According to ML-r2SCAN meta-GGA, Y2Sc5In4GaIr8 [#123] has a Debye velocity of 2.7 km s⁻¹. According to ML-r2SCAN meta-GGA, phoenicochroite (dilead chromate oxide) has a Debye velocity of 1.6 km s⁻¹. According to ML-r2SCAN meta-GGA, CaLa6Y9In6Sn2 [Pmm2] has a Debye velocity of 2.4 km s⁻¹. According to ML-r2SCAN meta-GGA, Ce5Ti6Sn3C4 [Imm2] has a Debye velocity of 3.2 km s⁻¹.